Values estimated by a neural network for possibly hypothetical materials

Within ML-r2SCAN+rVV10, amorphous 81ZrO2·19Ta2O5 (remark: a learned potential made the glass) is found to have a per-atom formation energy of -3.45 eV/atom.